Estimated by a model fitted to DFT

- Pm-3m HoHg(100) on P-31c Ti3O(0001): estimated r²SCAN+rVV10 W$_{sep}$ 3.3 J/m2
- Pnma SrNbO3(010) on Pm-3m NdCd(110): estimated r²SCAN+rVV10 W$_{sep}$ 2.1 J/m2
- P-3m1 Co$_{2}$AlSi$_{2}$(11-20) on top of C2/m NbAs$_{2}$(20-1): estimated r²SCAN+rVV10 W$_{sep}$ 2.3 J/m2
- F-43m CuCl(111)A on top of F-43m AlP(111)A: estimated r²SCAN+rVV10 W$_{sep}$ 1.3 J/m2
- Fd-3m LaNi2(110) on P63/mmc V2GaC(0001): estimated r²SCAN+rVV10 W$_{sep}$ 3.8 J/m2
- Pm-3m NdCd(100) on top of P6$_{3}$/mmc LaSeF(10-10): estimated r²SCAN+rVV10 (remark: this method failed a lab check: work of separation) W$_{sep}$ 1.3 J/m2
- I-42d CuInS$_{2}$(110) on top of P-43m Cu$_{3}$NbS$_{4}$(110): estimated r²SCAN+rVV10 W$_{sep}$ 0.8 J/m2
- Pm-3m TiRe(100) on top of C2/m In$_{2}$Si$_{2}$O$_{7}$(010): estimated r²SCAN+rVV10 (remark: this method failed a lab check: work of separation) W$_{sep}$ 3.1 J/m2
- Pm-3m VRh$_{3}$(110) on top of Cmcm Zr$_{3}$AlN(010): estimated r²SCAN+rVV10 W$_{sep}$ 5.3 J/m2
- I4/mmm Hf3Te2(001) on Pnma GeS(100): estimated r²SCAN+rVV10 (remark: this method failed a lab check: work of separation) W$_{sep}$ 0.3 J/m2
- P2$_{1}$3 PdGa(100) on top of Cmcm ScSi(001): estimated r²SCAN+rVV10 W$_{sep}$ 2.3 J/m2
- Pm-3m YPt3(100) on P4mm PbTiO3(100): estimated r²SCAN+rVV10 (remark: this method failed a lab check: work of separation) W$_{sep}$ 2.8 J/m2